# Predictions of a model fitted to DFT (not simulated directly)

## Ba2SrAs4 (No. 43), V_{As}, at the defect's most favorable μ limit
ML-r²SCAN+rVV10 with HSE06 band edges results
remark: further charges may be stable
formation energy with Fermi level in mid gap: 0.92 eV

## Ga4RuO8 (No. 12), V_{O}, at the defect's most favorable μ limit
ML-r²SCAN with HSE06 band edges results
remark: further charges may be stable
formation energy with Fermi level in mid gap: 1.77 eV

## Be7ZnSn8Sb16 (I-4), Li on Zn's site, in the growth that favours it most
ML-r²SCAN with HSE06 band edges results
remark: further charges may be stable
formation energy with Fermi level in mid gap: 0.31 eV

## In7AlAs8 (No. 216), Na_{i}
an ML model of the study of a defect (r²SCAN+rVV10, against HSE06's band edges, with one trapped carrier's self-interaction removed) results
remark: further charges may be stable
defect's formation energy in mid-gap, under the growth that favours it: 0.23 eV